formula & symmetry & theory & intraband plasma frequency [eV] \\
\hline
Sr$_{2}$LaMg$_{3}$B$_{3}$Pd$_{10}$ & P4mm & ML-r2SCAN & 3.65 \\
ordered Ti$_{2}$Cd$_{0.5}$Hg$_{0.5}$Se$_{4}$ & Pmmn & ML-r²SCAN+rVV10 & 1.16 \\
HfAg3Sn12 & P4/mmm & ML-r2SCAN & 5.21 \\
PdAlSb$_{4}$ & Immm & ML-r2SCAN & 4.64 \\
La$_{6}$SbAs$_{2}$N$_{3}$ & C2/m & ML-r2SCAN & 0.47 \\
Zr2Ce2Cu & P4/mbm & ML-r2SCAN & 2.53 \\
SrCo$_{3}$P$_{2}$ & C2/m & ML-r²SCAN+rVV10 & 2.20 \\
Pd8Cu2Ga & C2/m & ML-r2SCAN & 3.87 \\